A fitted model's guesses for materials that may not exist:

When Mn2Zn4AlSn [No. 166] is calculated with ML-r2SCAN meta-GGA, the largest site-resolved magnetic moment is 3.6 μ_B. When Ca5Te4 [I4/m] is calculated with ML-r2SCAN meta-GGA, the single-crystal elastic constant C13 is 18 GPa.